Estimates from a network trained on simulations (not first-principles results).

[ML-r2SCAN+U] Cr3CoLi4O8 (P2/m): formation energy = -2.24 eV atom⁻¹
[ML-DFT-r2SCAN] Mo2TaN (P4/nmm): formation energy = -0.65 eV atom⁻¹
[ML-r2SCAN+rVV10] AgRuH2Cl8 (P-1): formation energy = -0.67 eV atom⁻¹
[ML-DFT-r2SCAN] TiCrRe2 (Fm-3m): formation energy = -0.24 eV atom⁻¹
[ML-DFT-r2SCAN] LaPd5Al2 (Immm): formation energy = -0.83 eV atom⁻¹
[ML-DFT-r2SCAN] Cu8Si2Al (C2/m): formation energy = -0.08 eV atom⁻¹
[ML-r2SCAN+rVV10] Mg2Sr2KO2F5 (I4/mmm): formation energy = -3.57 eV atom⁻¹
[ML-DFT-r2SCAN] NbHf2Co2N5 (Cm): formation energy = -1.07 eV atom⁻¹
[ML-r2SCAN+rVV10] CrVSe2Cl2 (Pmm2): formation energy = -1.19 eV atom⁻¹
[ML-DFT-r2SCAN] Sc2LiRb3F9 (P-3m1): formation energy = -3.57 eV atom⁻¹
[ML-DFT-r2SCAN] Ba2Mg4Zr3O6F12 (P21): formation energy = -3.77 eV atom⁻¹
[ML-DFT-r2SCAN] Mo7Ga9 (P4/mmm): formation energy = -0.03 eV atom⁻¹